Surrogate-model predictions for materials that may not exist:

Crystal	Space group	Functional	Conduction-band effective mass [m_0]
orthorhombic CaSr2Te3	Immm, #71	ML-r²SCAN+rVV10	0.36
monoclinic In2Se2Te	Cc, #9	ML-r²SCAN+rVV10	0.151
orthorhombic Ag2MnO4Si	P2_12_12, #18	ML-r²SCAN	0.46
rhombohedral Al17CdP19Si3	R3m, #160	ML-r²SCAN	0.50